Surrogate-model predictions

CuZn(110)/graphite-structured C(0001) by ML-predicted r2SCAN+rVV10 (remark: this method failed its lab check) -> W_sep 0.4 J/m²
tetragonal TiSb₂(110)/tetragonal CdAs₂(110) interface by ML-predicted r2SCAN+rVV10 (remark: this method failed a lab check: work of separation) -> W_sep 0.9 J/m²
P63/mmc MoSe2(0001) on Pmmn CrSBr(001) by ML-predicted r2SCAN+rVV10 -> W_sep 0.2 J/m²
Cmcm YSi(001) on F-43m BeTe(110) by ML-predicted r2SCAN+rVV10 (remark: this method failed a lab check: work of separation) -> W_sep 0.8 J/m²
delafossite PtCoO₂(0001)/orthorhombic Ca₂Sn(100) interface by ML-predicted r2SCAN+rVV10 (remark: this method failed a lab check: work of separation) -> W_sep 4 J/m²
cubic GaP(110)/rhombohedral Cs₂O(101̄4) interface by ML-predicted r2SCAN+rVV10 -> W_sep 0.5 J/m²
monoclinic HfZrO₄(001) [ferroelectric hafnia (100)]/orthorhombic Si₂N₂O(110) interface by ML-predicted r2SCAN+rVV10 -> W_sep 2.8 J/m²
cubic TmAu(110)/B2 HoMg(110) interface by ML-predicted r2SCAN+rVV10 -> W_sep 2 J/m²
orthorhombic SrNbO₃(010)/hexagonal Dy(101̄0) interface by ML-predicted r2SCAN+rVV10 -> W_sep 2.7 J/m²
cubic TiRu(110)/CrB-type NiB(111) interface by ML-predicted r2SCAN+rVV10 -> W_sep 4.5 J/m²
cubic TiN(100)/monoclinic Ga₄GeO₈(201̄) interface by ML-predicted r2SCAN+rVV10 (remark: this method failed a lab check: work of separation) -> W_sep 1 J/m²
trigonal SiO₂(011̄1)/cubic RuSi(110) interface by ML-predicted r2SCAN+rVV10 -> W_sep 1.6 J/m²